Estimates, from a fitted model

ML-estimated atomic volume Ω [Å³]:
Nb5Al0.05Ga0.95Sn2: 18.2
Ir3O8: 11.1
R-3m CsTmO2: 17.9
KZnHC2S2N4: 16.6
KO5SeV: 15.3
SrTbSi2Al2O2N5: 12.4
B2Be2CdF2O6Sr: 10.9
Si0.94Ge0.06O2: 12.8
CaC2H8Se2N2O4: 12.7
Fe9C4I8O: 23
Cs2KAu3Br8: 34
AsCoFSr: 17.6
F10H28I4S2Sn: 14.2
EuKO4S: 15.4
MnNa2O3 (#12): 10.9
HoP4Au: 19.3
Rh13Te3: 15.4
Br2C10GeMo2O10: 18.6
BrFeO: 18.4
LaCd2InSe5: 27
LaNbO7Tm2: 13.5
Al2EuS4: 23
potassium tetrafluoroindate: 15.9
MnO8Y3: 12.3